Values estimated by a neural network for real and hypothetical materials

tetragonal ReBa2NaO6 (I4/m), (100) facet, from the bulk band edges
functional: ML-DFT-HSE06
ionization energy: 6.71 eV

monoclinic CoPSe3 (C2/m)
functional: ML-r2SCAN+rVV10
remark: without LO-TO splitting
highest phonon wavenumber at q = 0 (without LO–TO splitting): 491 cm-1